Machine-learning estimates, not calculations

orthorhombic PtGe₂(101)/cubic TmMg(110) by ML-predicted r²SCAN+rVV10 -> W_sep 3.1 J/m²
hexagonal Ho(101̄0)/hexagonal ThNi₂(0001) by ML-predicted r²SCAN+rVV10 -> W_sep 3.7 J/m²
ZrSiO₄(101)/V(110) interface by ML-predicted r²SCAN+rVV10 (remark: this method failed a lab check: a work of adhesion's change between two substrates) -> W_sep 2 J/m²
tetragonal Hf₅Te₄(110)/cubic Ag(111) by ML-predicted r²SCAN+rVV10 -> W_sep 1.3 J/m²
orthorhombic Ru₄Si₃(010)/hexagonal CoSn(101̄0) by ML-predicted r²SCAN+rVV10 -> W_sep 3.2 J/m²
cubic Cr(110)/hexagonal TiSe(101̄0) by ML-predicted r²SCAN+rVV10 -> W_sep 2.3 J/m²
cubic Nb₃Te(100)/cubic Cu(100) by ML-predicted r²SCAN+rVV10 -> W_sep 3 J/m²
Pm-3m LaCd(111) on P3121 GaAsO4(0001) by ML-predicted r²SCAN+rVV10 (remark: this method failed a lab check: work of separation) -> W_sep 3.3 J/m²
orthorhombic PtGe₂(010)/tetragonal Ta₂B(211) by ML-predicted r²SCAN+rVV10 -> W_sep 3.2 J/m²
orthorhombic Ru₅Si₃(010)/trigonal ZrTe₂(0001) by ML-predicted r²SCAN+rVV10 -> W_sep 1.5 J/m²
hexagonal Mg(101̄0)/cubic ZnSe(111)B by ML-predicted r²SCAN+rVV10 (remark: this method failed a lab check: work of separation) -> W_sep 1.1 J/m²
I4/mcm CoSn2(101) on R-3c AlF3(11-20) by ML-predicted r²SCAN+rVV10 (remark: this method failed a lab check: work of separation) -> W_sep 0.3 J/m²
hexagonal Os(0001)/cubic LuMg(111) by ML-predicted r²SCAN+rVV10 -> W_sep 3.8 J/m²
cubic CdS(110)/cubic Li₂Te(110) by ML-predicted r²SCAN+rVV10 -> W_sep 0.4 J/m²
hexagonal NiAs(101̄1)/orthorhombic Pt₂Ge₃(100) by ML-predicted r²SCAN+rVV10 -> W_sep 2.3 J/m²
Co(0001) on MgB2(10−11) (aluminium diboride structure) by ML-predicted r²SCAN+rVV10 (remark: this method has passed no lab check, and failed one on pairs that react) -> W_sep 4 J/m²